{"formula": "La3Cu4Mg2", "sg": "C2/m", "xc": "ML-DFT-r2SCAN", "energy of the lowest-lying plasmon [eV]": 11.5}
{"formula": "V2CuAs3P3Rh", "sg": "Cmcm", "xc": "ML-DFT-r2SCAN", "energy of the lowest-lying plasmon [eV]": 20.9}